Values estimated by a neural network for real and hypothetical materials (not calculations):

According to ML-r2SCAN meta-GGA, Ga16Ni3Y4 (space group P4/mmm) has a daylight transmittance of a 10 nm film of 14.0 %.
At the ML-r2SCAN meta-GGA level, Pd9Ge5 (space group R-3) shows an atomic volume of 15.4 Å³/atom.